Neural-network predictions for real and hypothetical materials (not first-principles results):

compound, space group, method, remark, top zone-centre optical mode [1/cm]
Sc2OsH6, Fm-3m, ML-DFT-r2SCAN, without LO-TO splitting, 1917